Surrogate-model predictions

surrogate r2SCAN+rVV10 run on orthorhombic Sc2Te3(001) on an orthorhombic Ag2BaSnS4(001) substrate finished: work of separation (WoS) = 0.5 J m-2
surrogate r2SCAN+rVV10 run on interface between Tl(0001) and rutile-structured TiO2(110) (remark: this method failed a lab check: a work of adhesion's change between two substrates) finished: interfacial cleavage energy = 0.8 J m-2